# Neural-network predictions (not calculations)

Formula	Theory	Remark	Formation energy per atom (E_form) [eV per atom]
a-Si0.47B0.26Li0.17Al0.1O1.56	ML-r²SCAN+rVV10	a learned potential made the glass	-2.82
amorphous In53As42Zn5 oxide	ML-r²SCAN+rVV10	a learned potential made the glass	-1.77
a-Sr-Se (50 at.% Se, balance Sr)	ML-r²SCAN+rVV10	a learned potential made the glass	-1.82
a-Ca0.64Ta0.23Al0.08Hf0.05O1.44	ML-r²SCAN+rVV10	a learned potential made the glass	-3.25
amorphous B61H33N6 at 1.900 g/cm³	ML-r²SCAN+rVV10	a learned potential made the glass	-0.03
Ca0.73Ti0.16Mg0.11 metallic glass	ML-r²SCAN	a learned potential made the glass	0.15
a-Ga0.35Si0.34In0.21Al0.1O1.67	ML-r²SCAN+rVV10	a learned potential made the glass	-2.40
Nb0.73Zr0.15Ta0.12 metallic glass	ML-r²SCAN	a learned potential made the glass	0.18
a-Si0.45Lu0.31Ge0.24O1.85	ML-r²SCAN+rVV10	a learned potential made the glass	-2.86
amorphous Cu50Sn29Zn21 oxide	ML-r²SCAN+rVV10	a learned potential made the glass	-1.49
a-C0.56Y0.27N0.17 (ρ = 2.903 g/cm³)	ML-r²SCAN+rVV10	a learned potential made the glass	-0.39
a-C0.89Al0.11 (ρ = 2.985 g/cm³)	ML-r²SCAN+rVV10	a learned potential made the glass	0.57
amorphous Ti54Zr22Al24	ML-r²SCAN	a learned potential made the glass	-0.10
a-Se0.74S0.16Y0.1	ML-r²SCAN+rVV10	a learned potential made the glass	-0.19
a-Zr0.71Al0.29O1.86	ML-r²SCAN+rVV10	a learned potential made the glass	-3.55
a-Hf0.66Ti0.34Ox	ML-r²SCAN+rVV10	a learned potential made the glass	-3.60
amorphous Si56Fe38Zr6 oxynitride with 28% N	ML-r²SCAN+rVV10	a learned potential made the glass	-2.15
amorphous Zn76W10Se10Sn4 oxide	ML-r²SCAN+rVV10	a learned potential made the glass	-1.70
amorphous silicon aluminum oxynitride (Si0.52Al0.48O0.377N0.922)	ML-r²SCAN+rVV10	a learned potential made the glass	-1.71
amorphous Ge61S24Te15	ML-r²SCAN+rVV10	a learned potential made the glass	0.00
a-W0.8Nb0.16Pb0.04O2.84	ML-r²SCAN+rVV10	a learned potential made the glass	-2.28
a-Zn0.35Si0.33Ge0.32O1.65	ML-r²SCAN+rVV10	a learned potential made the glass	-2.13
amorphous Si61Na25Ge14 oxide	ML-r²SCAN+rVV10	a learned potential made the glass	-2.66
amorphous Si68Al24Y8 oxynitride with 44% N	ML-r²SCAN+rVV10	a learned potential made the glass	-2.19